AuSbS3 in Pnma by ML-r²SCAN → ε_s 24.8
thallium lanthanum oxide TlLaO3 in #15 by ML-r²SCAN → ε_s 18.9
ordered Hf0.75Ti0.25O2 in #121 by ML-r²SCAN → ε_s 42.2
francium nickel oxide FrNiO2 in #64 by ML-r2SCAN+U and HSE06 → ε_s 8.7
magnesium iron indium oxide Mg2FeInO5 in #58 by ML-r2SCAN+U and HSE06 → ε_s 12.9
CaLi2SiO4 in #121 by ML-r²SCAN → ε_s 9.3
Na3NiCO7P in #92 by ML-r2SCAN+U and HSE06 → ε_s 6.6
Cd5Zn3Nb3Be2Ta3O25 in #163 by ML-r²SCAN → ε_s 35.5
calcium tantalum tungsten oxide Ca2TaWO6 in #11 by ML-r2SCAN+U and HSE06 → ε_s 23.1
ZnSbTaO6 in #163 by ML-r²SCAN → ε_s 22.3
TiIn3Bi3SrO12 in #146 by ML-r2SCAN+U and HSE06 → ε_s 35.3
MgCdBaAsP in #36 by ML-r2SCAN and r2SCAN+rVV10 → ε_s 16.6
MnCrIn2O8 in P-1 by ML-r2SCAN+U, with HSE06's ε∞ → ε_s 25.4
Sr6GeO8 in #225 by ML-r²SCAN → ε_s 14.2
SrGa4O7 in Pmn21 by ML-r2SCAN0 → ε_s 11.4
ordered Ba0.5Ca0.5LaO3 in #14 by ML-r²SCAN → ε_s 26.1
Ho2Na2B2TeO10 in #14 by ML-r²SCAN → ε_s 9.5
WCs2OF5 in #107 by ML-r2SCAN+U and HSE06 → ε_s 6.49
Nb2O9Se2 in #92 by ML-HSE → ε_s 23.9
Er2O2Te in #164 by ML-PBEsol+U → ε_s 15.5
LaSb7O12 in #24 by ML-r²SCAN → ε_s 21.2
Sn2GaCuAsP3 in #1 by ML-r2SCANh → ε_s 14.1
calcium lanthanum zirconium selenide CaLa2ZrSe6 in #12 by ML-r²SCAN → ε_s 20.9
scandium indium tungsten oxide ScInWO6 in #102 by ML-r²SCAN → ε_s 27.7
bismuth iron oxide BiFe3O6 in #148 by ML-r2SCAN+U and HSE06 → ε_s 25.2
AcBaBSe4 in #11 by ML-r²SCAN → ε_s 16.2
Bi2NiTiO6 in Pmn21 by ML-r2SCAN+U and HSE06 → ε_s 54.6
P2O5 in #9 by ML-r²SCAN → ε_s 5.38
gallium iridium vanadium oxide GaIrV2O8 in #8 by ML-r2SCAN+U and HSE06 → ε_s 13.4
ZrAl2O5 in Pbcn by ML-r²SCAN → ε_s 14.8
C10H14N2O4 in #2 by ML-r²SCAN → ε_s 4.01
Mg2VO2(BO3) in Pbam by ML-r2SCAN+U and HSE06 → ε_s 9.1